Output of a DFT surrogate for possibly hypothetical materials (not simulated directly)

crystal	space group	system	theory	γ_surf [J/m2]
LaAl12Cd2Pd2	P-6m2	(11-21) surface	ML-r²SCAN+rVV10	1.07
Sc3CuGa2	Cm, no. 8	(2 0 1) slab	ML-r²SCAN	1.35
Pt2TaSi	Pnma, no. 62	(1 0 1) slab	ML-r²SCAN	1.88
Y6AsP2N3	P-1, no. 2	(0 0 1) slab	ML-r²SCAN	0.86
CuPd	Pnma, no. 62	(0 0 1) slab	ML-RPBE	1.20
NaGaGeO4	P4122	(103) surface	ML-r²SCAN	1.15
Na2BeSnSe4	I-42m, no. 121	(1 0 3) slab	ML-r²SCAN+rVV10	0.45
ordered Hg0.75Zn0.25Se	I-42m, no. 121	(1 0 1) slab	ML-r²SCAN+rVV10	0.38
Hf36Al9C12N10	P42/m	(211) surface	ML-r²SCAN	2.28
Ca3CdTi8F40	Cm, no. 8	(0 0 1) slab	ML-r²SCAN	0.18
Rb2Sb	Fm-3m, no. 225	(1 1 0) slab	ML-r²SCAN	0.20
Sr2Mn2OSe2F2	I4/mmm, no. 139	(1 0 7) slab	ML-r²SCAN	0.61
EuCd3	Pm-3m, no. 221	(1 1 0) slab	ML-r²SCAN	0.77
La4Ru11	P-3m1, no. 164	(10-12) slab	ML-r²SCAN+rVV10	1.89
MgCuAs2	P3m1	(11-20) surface	ML-r²SCAN	0.57
Mg2Al2FeCu	R-3m, no. 166	(0001) slab	ML-r²SCAN	1.25
In4ZrTiSe10	P1, no. 1	(1 0 0) slab	ML-r²SCAN+rVV10	0.39
MgSrO2	Pnma, no. 62	(0 1 4) slab	ML-r²SCAN+rVV10	1.30
As4TeS2	R-3m, no. 166	(10-14) slab	ML-r²SCAN+rVV10	0.36
Pt3Si	P21/m, no. 11	(0 0 1) slab	ML-r²SCAN	1.55
Ba4Ni3O9	P21/m, no. 11	(0 0 1) slab	ML-r²SCAN	0.78
Ba12Hf4AlGa3N4	P3m1, no. 156	(0001) slab	ML-r²SCAN+rVV10	0.33
MgZn2Te2Se	P3m1, no. 156	(11-20) slab	ML-r²SCAN+rVV10	0.45
Sc2AuBe2	P4/mbm, no. 127	(1 0 1) slab	ML-PBEsol	1.81
Rh2GeSi	P21/m	(10-1) surface	ML-r²SCAN	1.68
CaAg2O4	I41/a, no. 88	(1 1 0) slab	ML-r²SCAN	1.41
GaPt3Se8	P-3m1, no. 164	(0001) slab	ML-r²SCAN+rVV10	0.20
Ti3ZnN	Cmcm, no. 63	(0 0 1) slab	ML-PBEsol	2.27
Sr2GaVO6	Fm-3m, no. 225	(1 1 1) slab	ML-r²SCAN	1.33
Zr4TlPd4Au	Cmcm, no. 63	(1 0 0) slab	ML-r²SCAN	1.54
Th3PdO8	P-1, no. 2	(1 -1 0) slab	ML-r²SCAN	1.10
V	Pnnm, no. 58	(0 0 1) slab	ML-r²SCAN	2.68